Values estimated by a neural network for real and hypothetical materials (not calculations):

ML-r2SCAN meta-GGA run on RhPdFe2 [Fm-3m], (110) surface finished: work function = 4.68 eV